## YSc3S2N2F2 in I41/amd
ML-r2SCAN meta-GGA results
r2SCAN gap without SOC: 1.3 eV